triclinic Na4Mn2CrSiO8 (space group P1) by ML-r²SCAN+U -> largest local moment 4.1 μB
monoclinic TaMo9PSe15S7 (space group Pm) by ML-r²SCAN+rVV10 -> Pugh ratio (K/G) 1.55
hexagonal BiSc3N2 (space group P6_3/mmc) by ML-DFT (r2SCAN) -> maximum Drude plasma frequency 5.51 eV
tetragonal Zr3GeO8 (space group I-42m) by ML-DFT (r2SCAN) -> electron polaron coupling constant α 3.08
BaSc2Zr3O10 (space group Cmcm) by ML-DFT (r2SCAN) -> estimated volume deformation potential of the band gap a_V -1.00 eV
monoclinic NiIrZn4 (space group C2/m) by ML-DFT (r2SCAN) -> 550 nm reflectance 54.2 %
CsLa(NH2)4 (space group C2/c) by ML-DFT (r2SCAN) -> splitting of the top two valence bands 0.016 eV
monoclinic KYGeS4 (space group P2_1) by ML-r²SCAN+rVV10 shifted to the HSE06 gap -> birefringence at a wavelength of 589 nm 0.125
trigonal Cu7AgPd32S4 (space group P-3) by ML-DFT (r2SCAN) -> product of resistivity and electron mean free path along the least favourable axis 22.8 ×10⁻¹⁶ Ω m²
P-3m1 ZrS2(0001) on Fm-3m Rb2O(111) by ML-r²SCAN+rVV10 -> interfacial dipole shift 3.61 eV
triclinic CaLaMgTaO6 (space group P-1) by ML-r²SCAN+U -> estimated direct gap E_g^dir 4.90 eV
Ba16ZrSn7O32 (space group C2/m) by ML-DFT (r2SCAN) -> estimated direct gap E_g^dir 3.57 eV
cubic BaLaCaNbO6 (space group F-43m) by ML-DFT (r2SCAN) -> hole density-of-states effective mass 7.1 m_e
orthorhombic BaGe2, H_i center, in the growth that favours it most by ML-r²SCAN with HSE06 band edges (remark: further charges may be stable) -> defect formation energy of the +1 charge state for E_F at the valence band edge 0.80 eV
monoclinic PbCd2C4 (space group C2/m) by ML-DFT (r2SCAN) -> Pugh ratio (K/G) 2.11
Sc3Bi3Sb2O14 (space group P-1) by ML-DFT (r2SCAN) -> c-axis electron effective mass 1.01 m_e
cubic Ti15Ni (space group Pm-3m) by ML-DFT (r2SCAN) -> real relative permittivity (n² − k²) at 633 nm -1.6
monoclinic NiPd2AgBi (space group P2_1/m) by ML-r²SCAN+rVV10 -> plasma frequency along the direction where it is lowest 3.52 eV
tetragonal FeAgIr2 (space group P4/mmm) by ML-DFT (r2SCAN) -> interband contribution to ε_2 at 1.25 eV 49.5
hexagonal CeMgRh (space group P-62m) by ML-DFT (r2SCAN) -> volume-specific absorption cross-section σ_abs/V of a small sphere in H₂O (700–1350 nm) 5.32 μm²/μm³
Sr2MnZrTe5 (space group Cmc21) by ML-DFT (r2SCAN) -> frequency of the highest longitudinal optical (LO) mode at the Γ point 217 1/cm
Al3Sc (111)/B-type pentoxide-structured Ta2O5 (111) stack by ML-r²SCAN+rVV10 (remark: this method failed a lab check) -> contact angle θ 102 degrees
melt-quenched amorphous hafnium tellurium oxide (Te/(Hf+Te) = 0.11) by ML-r²SCAN+rVV10 (remark: a learned potential made the glass) -> average coordination number of the cations 6.19
tetragonal SrCuSb2 (space group P4/nmm) by ML-DFT (r2SCAN) -> mass per unit volume 6.19 g/cm^3
monoclinic NbMn7Ni8As8 (space group Pm) by ML-DFT (r2SCAN) -> energy of the lowest non-ferromagnetic order relative to the ferromagnetic state 5 meV per magnetic atom
orthorhombic MgTaFe3O8 (space group Cmcm) by ML-r²SCAN+U -> F_vib(200 K) 59.0 meV per atom
Y6TiAl6Ni3O24 (space group P-1) by ML-r²SCAN + spin-orbit coupling -> r2SCAN gap with SOC 0.69 eV
triclinic Mg2InTaN4 (space group P1) by ML-r²SCAN+rVV10 -> volume 13.6 Å^3/atom
Li2Co3(P2O7)2 (space group P21/c) by ML-r²SCAN+U shifted to the HSE06 gap -> Abbe value 60.4
triclinic C4H6Cl2O6 (space group P-1) by ML-r²SCAN+rVV10 -> DOS effective mass m_d* of the conduction band 7.8 m_e
tetragonal CaMnCoF6 (space group P4_2nm) by ML-r²SCAN+U and HSE06 -> intensity of the strongest IR band 739 km/mol
monoclinic ZrMn2As12 (space group C2/c) by ML-DFT (r2SCAN) -> hydrostatic bulk modulus 74 GPa